ML estimates for possibly hypothetical materials:

With ML-DFT (r2SCAN), we obtain for the (111) face of NaLi₃FeH₆ (P1̄, No. 2) an E_vac − E_VBM of 3.04 eV.
Calculations on the (001) face of Be₂Nb₂O₇ (P1̄, No. 2) with ML-DFT-PBEsol yield an E_vac − E_VBM of 7.57 eV.
With ML-r²SCAN+D4, we obtain for the (102̄) face of Sb₃PTe₆ (P2₁/m, No. 11) an E_vac − E_VBM of 4.64 eV.
With ML-r²SCAN+U, we obtain for the (114) face of La₂PoO₂ (I4/mmm, No. 139) an E_vac − E_VBM of 3.54 eV.